# Neural-network predictions for materials that may not exist

We ran ML-r²SCAN+rVV10 on Cs2SbMnCl6 in Fm-3m and found that its hole mass is 0.75 m_e.

When NaMgZn2B13C2 in Pbca is calculated with ML-r²SCAN+rVV10, the hole mass is 0.60 m_e.